Estimated by a model fitted to DFT

Within ML-estimated HSE06, the Ga_Al-Ge_Al pair in θ-Al2O3 is found to have a binding energy of the -1 complex of 0.03 eV.
Within ML-predicted HSE06, the W-on-Al substitution directly beside Hf at a site normally held by Al in wurtzite AlN (remark: shallow levels aren't counted) is found to have a 0/-1 thermodynamic level below the CBM of 0.85 eV.
Within ML-estimated HSE06, a vacancy on the P sublattice immediately neighbouring Hf occupying one In site in zinc-blende InP [F-43m] (remark: shallow levels aren't counted) is found to have a thermodynamic +2/0 level above the valence band of 0.73 eV.
Within ML-HSE06, niobium migration by the interstitial mechanism in Si [Fd-3m] (diamond-cubic, charge +3) is found to have a hopping barrier for long-range diffusion of 1.72 eV.
The 1NN complex of the Ti_Mg substitutional defect with a single Br atom replacing O in MgO [Fm-3m] was studied in ML-predicted HSE06, where its binding energy of the complex formed via Br_O(+1) + Ti_Mg(+2) → Br_O–Ti_Mg(+3) equals -0.69 eV.
A C interstitial beside Al substituting for Si in α-quartz SiO2 was studied in estimated HSE06 (remark: shallow levels aren't counted), where its transition level above valence band (-1/-3) equals 6.54 eV.
A single Mn interstitial and Ga occupying one B site side by side in cubic BN was studied in surrogate HSE06, where its charge-neutral pair binding energy equals 0.73 eV.
Within estimated HSE06, the nearest-neighbour configuration of the Ca-on-Hf substitution and Be at a site normally held by Hf in monoclinic HfO2 [P21/c] (remark: shallow levels aren't counted) is found to have a ε(0/-1) measured down from the conduction band edge of 4.39 eV.
Within estimated HSE06, a nearest-neighbor pair of a K atom at an interstitial site and Ba in place of one Ge atom in quartz-type GeO2 (remark: shallow levels aren't counted) is found to have a ε(0/-1) − E_V of 2.14 eV.
An extra, interstitial N atom beside a S atom occupying a C site in C [Fd-3m] was studied in ML-HSE06, where its binding energy (positive if they attract) (S_C(+1) + N_i(-1) → S_C–N_i(0)) equals 3.22 eV.
Re on C's site next to a vacancy of C in 4H-SiC was studied in surrogate HSE06, where its binding energy (positive if they attract) (Re_C(+1) + v_C(+1) → Re_C–v_C(+2)) equals 1.81 eV.
Within ML-predicted HSE06, the B_Zr-P_O pair in Hf0.5Zr0.5O2 in hafnia's polar orthorhombic form, with Hf and Zr in alternate (001) planes (remark: shallow levels aren't counted) is found to have a +2/0 thermodynamic level below the CBM of 2.5 eV.
Within surrogate r2SCAN, Re migration by the interstitial mechanism in In2O3 [Ia-3] (bixbyite, charge +4) is found to have a diffusion barrier of 1.84 eV.
Within ML-predicted HSE06, a Ni_Zr substitution beside substitutional Al on the Zr sublattice in monoclinic ZrO2 is found to have a binding energy (attraction positive) for Al_Zr(-1) + Ni_Zr(-2) → Al_Zr–Ni_Zr(-3) of -0.02 eV.
Within surrogate HSE06, the 1NN complex of Pt substituting for Si with a single Sn atom replacing Ge in SiGe, ordered as zinc blende (the real alloy is random) is found to have a binding energy (positive if they attract) (between neutral defects) of 0.27 eV.
Within surrogate HSE06, the C_N-Mn_i pair in β-Si3N4 is found to have a binding energy (positive if they attract) (Fermi level at mid-gap) of 1.57 eV.
Within ML-predicted HSE06, Cu on Ga's site next to Si on Ga's site in wurtzite GaN (remark: shallow levels aren't counted) is found to have an energy of the +1/0 transition below the conduction band bottom of 2.92 eV.
The nearest-neighbour pair of Ta occupying one Cu site and the Y_Cu substitutional defect in cuprite (Cu2O) was studied in ML-HSE06 (remark: shallow levels aren't counted), where its +3/+2 level, VBM-referenced equals 0.31 eV.
Within ML-estimated HSE06, In substituting for Ga immediately neighbouring Si substituting for As in zinc-blende GaAs is found to have a complex binding energy for total charge -1 of -0.04 eV.
A complex of interstitial Li and a Zn interstitial in wurtzite ZnO was studied in estimated HSE06, where its binding energy (positive if they attract) (Li_i(+1) + Zn_i(+2) + 2 e⁻ → Li_i–Zn_i(+1)) equals -0.32 eV.
Within estimated HSE06, the La-on-W substitution directly beside one P atom in place of a host S atom in 2H-WS2 [P63/mmc] (remark: shallow levels aren't counted) is found to have a transition level below conduction band (-2/-3) of 0.03 eV.
In substituting for Sn next to substitutional Sr on the Sn sublattice in litharge-type SnO was studied in ML-estimated HSE06, where its binding energy (positive if they attract) (between neutral defects) equals 0.09 eV.
Within ML-estimated HSE06, substitutional F on the O site in the first coordination shell of one I atom in place of a host O atom in rhombohedral LaAlO3 [R-3c] is found to have a binding energy for all-neutral constituents of 0.36 eV.
One Ge atom in place of a host Y atom with one Se atom in place of a host O atom as its nearest neighbour in cubic Y2O3 was studied in surrogate HSE06, where its pair binding energy at total charge +1 equals 1.34 eV.